Estimated by a model fitted to DFT

surrogate r2SCAN+rVV10 predicts that hexagonal ZnO(0001)A with a tetragonal Pa(110) overlayer (remark: this method failed a lab check: work of separation) has a W$_{sep}$ of 4.1 J/m^2.

surrogate r2SCAN+rVV10 gives CuPd(110) on Al-ended V2AlC(0001) (211 MAX structure) (remark: this method has passed no lab check, and failed one on pairs that react) a W$_{sep}$ of 4.2 J/m^2.

surrogate r2SCAN+rVV10 predicts that the Zr-terminated CaZrO$_3$(010)/La(001) interface (remark: this method failed a lab check: a work of adhesion's change between two substrates) has a W$_{sep}$ of 1.5 J/m^2.

surrogate r2SCAN+rVV10 gives cubic PbS(110) with a cubic NaBr(110) overlayer a W$_{sep}$ of 0.7 J/m^2.

surrogate r2SCAN+rVV10 gives tetragonal Nb$_5$Se$_4$(100) with an orthorhombic Fe$_3$Al$_2$Si$_4$(010) overlayer a W$_{sep}$ of 1.9 J/m^2.

surrogate r2SCAN+rVV10 gives cubic MgPd(110) with a cubic HfRu(110) overlayer a W$_{sep}$ of 3.9 J/m^2.

surrogate r2SCAN+rVV10 gives tetragonal Cr$_5$B$_3$(101) with an orthorhombic PtGe(001) overlayer a W$_{sep}$ of 3.7 J/m^2.

surrogate r2SCAN+rVV10 gives Pm-3n Cr3Si(100) on Fm-3m PbSe(110) (remark: this method failed a lab check: work of separation) a W$_{sep}$ of 1.9 J/m^2.

surrogate r2SCAN+rVV10 gives trigonal Pr$_2$O$_2$S(0001) with a cubic Mo$_3$Si(111) overlayer (remark: this method failed a lab check: work of separation) a W$_{sep}$ of 2.3 J/m^2.

surrogate r2SCAN+rVV10 predicts that cubic Dy$_2$O$_3$(110) with a cubic ZrRh$_3$(110) overlayer (remark: this method failed a lab check: work of separation) has a W$_{sep}$ of 2.4 J/m^2.

surrogate r2SCAN+rVV10 gives rhombohedral ZnPdF$_6$(0001) with a monoclinic MoO$_2$(10$\bar{1}$) overlayer (remark: this method failed a lab check: work of separation) a W$_{sep}$ of 1 J/m^2.

surrogate r2SCAN+rVV10 predicts that F-43m BAs(111)A on Pnma SrZnO2(001) has a W$_{sep}$ of 2.7 J/m^2.

surrogate r2SCAN+rVV10 predicts that P6/mmm YB2(11-20) on P6/mmm YSi2(10-10) has a W$_{sep}$ of 2.6 J/m^2.

surrogate r2SCAN+rVV10 predicts that cubic YbIn(111) with a hexagonal Ho(0001) overlayer has a W$_{sep}$ of 2.5 J/m^2.

surrogate r2SCAN+rVV10 gives cubic Nb(111) with a cubic LaPt$_2$(111) overlayer a W$_{sep}$ of 3 J/m^2.

surrogate r2SCAN+rVV10 predicts that Fm-3m HfN(100) on C2/m TaAs2(10-1) has a W$_{sep}$ of 2 J/m^2.

surrogate r2SCAN+rVV10 predicts that cubic Cu$_3$Au(100) with a tetragonal TiAl$_3$(112) overlayer has a W$_{sep}$ of 3.7 J/m^2.

surrogate r2SCAN+rVV10 gives orthorhombic ZrSi$_2$(001) with a tetragonal ZrH$_2$(101) overlayer a W$_{sep}$ of 2.2 J/m^2.

surrogate r2SCAN+rVV10 gives cubic PdAs$_2$(111) with a cubic MgCu$_2$(111) overlayer a W$_{sep}$ of 2.6 J/m^2.

surrogate r2SCAN+rVV10 gives cubic Pd(111) with a cubic BaNbO$_3$(100) overlayer a W$_{sep}$ of 2.8 J/m^2.

surrogate r2SCAN+rVV10 gives cubic YB$_{12}$(111) with a hexagonal ThIr$_5$(0001) overlayer a W$_{sep}$ of 6.6 J/m^2.

surrogate r2SCAN+rVV10 predicts that trigonal Ta$_2$C(10$\bar{1}$0) with a W(110) (Im$\bar{3}$m) overlayer has a W$_{sep}$ of 6.6 J/m^2.

surrogate r2SCAN+rVV10 gives hexagonal NbSe$_2$(0001) with a hexagonal ZrB$_2$(0001) overlayer a W$_{sep}$ of 2.8 J/m^2.

surrogate r2SCAN+rVV10 predicts that rhombohedral KBiS$_2$(11$\bar{2}$0) with a cubic NbIr$_3$(100) overlayer (remark: this method failed a lab check: work of separation) has a W$_{sep}$ of 2.3 J/m^2.